Within ML-r²SCAN with hybrid band edges, amorphous Nd₀.₈Nb₀.₂O₁.₇ in contact with 1L MoS₂ (remark: a learned potential made the glass; this method failed a lab check; 4f levels left out) is found to have an electron barrier of 3.22 eV.
Within ML-r²SCAN with hybrid band edges, amorphous Sc₀.₆Si₀.₄O₁.₀₃N₀.₄₄ in contact with 4H-SiC (remark: a learned potential made the glass; this method failed a lab check) is found to have an electron barrier of 1.10 eV.